Machine-learning estimates, not calculations

When the C interstitial and substitutional B on the Ga site on neighbouring sites in wurtzite GaN is calculated with ML-estimated HSE06, the binding energy (positive if they attract) (B_Ga(0) + C_i(+1) → B_Ga–C_i(+1)) is 1.89 eV.